Neural-network predictions for materials that may not exist (not simulated directly):

ML-HSE run on double perovskite La2ZnRhO6 finished: static dielectric constant = 23.7
ML-r²SCAN run on NaSr4Si4N8F (P4nc, no. 104) finished: static dielectric constant = 12.6